A fitted model's guesses for known or invented materials:

In0.1875Al0.375Ga0.4375As/InAs0.875Sb0.125 on In0.625Al0.375As(001) / ML-HSE06+SOC (remark: this method failed a lab check) / VBM of the first layer relative to the second layer: -0.34 eV
monoclinic LuNbS₄ [Cm, monoclinic], Sᵢ, at the defect's most favorable μ limit / ML-r²SCAN with HSE06 band edges (remark: further charges may be stable) / formation energy with the Fermi level at midgap: 0.92 eV
C in Pt at 550 K / ML-r2SCAN meta-GGA / Gibbs free energy of grain boundary segregation: -0.36 eV
crystalline W3Ru on amorphous ZrO2 / ML-r2SCAN meta-GGA (remark: a learned potential made the glass; this method failed a lab check) / gate electrode EWF: 4.12 eV